Surrogate-model predictions

ML-estimated r2SCAN+rVV10 predicts that Al (001) on an Al-terminated Ta2AlC (0001) (211 MAX structure) substrate (remark: this method has passed no lab check, and failed one on pairs that react) has an ideal work of separation of 2.51 J m-2. ML-estimated r2SCAN+rVV10 gives hexagonal Hf5Ge3 (10-10) on a tetragonal Pd4Se (001) substrate an ideal work of separation of 4.94 J m-2.